Estimates only: a machine-learned model predicted what each named method would give, and no value below is a calculation or measurement. Some random noise has been added.

For the S_Si substitutional defect at the boundary between SiGe(110) and a film of TiAl (L10) (remark: an idealized interface), we find the ML-estimated r²SCAN dopant segregation energy to be -2.33 eV.
The short answer is that the ML-estimated HSE06 complex binding energy for neutral pair from neutral constituents (energy cost of separating the pair) for C on As's site next to Sc on Ga's site in CuAu-I ordered InGaAs2 (P-4m2, an ordered alloy) is 0.28 eV.
For the binding energy for neutral defects (positive means attraction) for the platinum–zirconium complex (Pt_i–Zr_i) in silicon (Si), the ML-estimated HSE06 value is 1.30 eV.
The table lists the ML-estimated r²SCAN segregation energy for an interstitial chlorine atom at the buried interface of ScPt₃-covered Si(001) (remark: an idealized interface) as -2.71 eV.
We report the ML-estimated r²SCAN segregation energy (energy change on moving the dopant from inside the semiconductor to its most stable interface site) for NbB₂ on Ge(001) with the Ag_i defect at the interface (remark: an idealized interface) as about -1.47 eV.
Within ML-estimated r²SCAN, the bulk-to-interface transfer energy (dopant energy at the best interface site minus that in the semiconductor) for zinc substituting for Ge at the boundary between Ge(110) and a film of Nb₃Ge (remark: an idealized interface) comes to -1.22 eV.
For the H-P pair (H_O–P_O) in cubic yttrium oxide, the association energy (neutral pair from neutral constituents, positive = bound) expected from ML-estimated HSE06 is 1.08 eV.
Result for silver at an interstitial site sitting between the IrSi film and the SiGe(110) surface (remark: an idealized interface), ML-estimated r²SCAN level, bulk-to-interface transfer energy (dopant energy at the best interface site minus that in the semiconductor): -2.31 eV.
For the interfacial segregation energy (energy at the preferred interface site, taking the semiconductor interior as zero) for a substitutional nitrogen atom placed at the LaCu₂-on-Ge(110) interface (remark: an idealized interface), the ML-estimated r²SCAN value is -2.0 eV.
